# Estimates from a network trained on simulations for materials that may not exist (not simulated directly)

Calculations on 1L-WSe2 covered by BaZrO3 with ML-r²SCAN with hybrid band edges (remark: a learned potential made the glass; this method failed a lab check) yield an electron barrier of 2.80 eV.
Calculations on Cu2BeSiSe4 in Pnma with ML-r2SCAN yield a static dielectric constant of 9.7.
With ML-r2SCAN, we obtain for the (211) surface plane of Mo3Re2C in P4132 a surface energy of 2.87 J/m2.
Calculations on Ba2GaN in Cmcm with ML-r2SCAN yield a predicted band gap of 0.00 eV.
Calculations on monoclinic LuTaO4 (010) on cubic Si (111), fit 2 with ML-r²SCAN+rVV10 with HSE06 band edges yield a valence offset (film less substrate) of -4.32 eV.
With ML-r²SCAN on a learned potential's paths, we obtain for N diffusion via vacancies in Y3InN4 in Pmn21 (path: the easiest) a migration barrier of 1.59 eV.
With ML-r²SCAN+rVV10 with HSE06 band edges, we obtain for Cu (001)/baddeleyite-type ZrO2 (−111) an electron barrier of 1.43 eV.
Calculations on non-crystalline Al–Ga–Ge–S (11 at.% Al, 8 at.% Ga, 15 at.% Ge and 66 at.% S) with an ML model of a learned potential yield a density of 2.55 g/cm³.
Calculations on amorphous Ti0.7Ga0.3O1.85 on GaSb with ML-r²SCAN with hybrid band edges (remark: a learned potential made the glass; this method failed a lab check) yield an electron barrier of 0.95 eV.
With ML-r2SCAN, we obtain for Ti2NbAl6SnAu in P4/mbm a plasma frequency of 3.12 eV.
With ML-r²SCAN with HSE06 band edges, we obtain for As on S's site in Ag2Sc2SeS3 in C2 (in the growth that favours it most) (remark: further charges may be stable) a formation energy with Fermi level in mid gap of 1.45 eV.
Calculations on RuAs3 in Im-3 with ML-r2SCAN yield a predicted band gap of 0.00 eV.
With ML-r2SCAN, we obtain for crystalline Ca3W on amorphous HfSiO4 (remark: a learned potential made the glass; this method failed a lab check) an effective work function of 3.61 eV.
With ML-r²SCAN+rVV10, we obtain for amorphous Ge36Se47Te10S7 (remark: a learned potential made the glass) a density of 4.36 g/cm³.
With ML-r²SCAN+rVV10, we obtain for R-3m RbTbS2(10-14) on P-4m2 AlInP2(100) [zincblende (110)] (remark: this method failed a lab check) a work of separation of 0.71 J/m².
Calculations on Se vacancy in CdZn2Se3 in Cmc21 with ML-HSE06 (remark: further charges may be stable) yield a transition level above valence band (0/-1) of 2.20 eV.
Calculations on BaCO3 in C2/m with ML-HSE06 (remark: without LO-TO splitting) yield a highest zone-center phonon of 1535 cm-1.
Calculations on Sb (0001)/Si2N2O (010) with ML-r²SCAN+rVV10 with HSE06 band edges yield an electron barrier of 4.15 eV.
Calculations on the (112) surface plane of Al2GeO5 in Imm2 with ML-RPBE yield an adsorption energy of OOH by RPBE of 3.83 eV.
Calculations on the interchange of one Pt atom and one Sn atom in Pt3Sn in Pm-3m (charge: 0) with ML-r2SCAN yield an energy to exchange two nearby atoms of 1.98 eV.
Calculations on Ni2GaSeTe2 in Cc with ML-r2SCAN yield a shear modulus of 25.1 GPa.
With ML-r2SCAN, we obtain for non-crystalline SiGeCaOx (Si:Ge:Ca = 64:32:4) (remark: a learned potential made the glass) a static dielectric constant of 4.73.
With ML-r²SCAN and r²SCAN+rVV10, we obtain for NdGaSe3 in Pm a static dielectric constant of 15.4.
With ML-r²SCAN+rVV10, we obtain for C6H13GaO3 in P1 a hole mass of 7.0 m_e.